Task: estimate the ML-r2SCAN shifted to the HSE06 gap result for BaSrAl4As4O18 in R-3.
Answer: RI at 589 nm (along c) 1.72

Q: What does ML-r2SCAN shifted to the HSE06 gap give for KOsF6 in R-3?
A: The RI at 589 nm (along c) is 1.61.